According to ML-r2SCAN+rVV10, AgMg(110) on a WO2(100) (tugarinovite structure) substrate (remark: this method failed a lab check) has a work of separation W_sep of 1.67 J/m^2.